Machine-learning estimates, not calculations

[ML-predicted HSE] zircon-type hafnium(IV) silicate, P at the Hf position next to W at the Hf position: association energy (E_F at the VBM, energy cost of separating the pair) = -0.19 eV
[ML-estimated HSE] aluminium nitride, Ga at the Al position next to Nb at the Al position: association energy (Ga_Al^{×} + Nb_Al′′ → (Ga_Al–Nb_Al)′′, energy cost of separating the pair) = 0.12 eV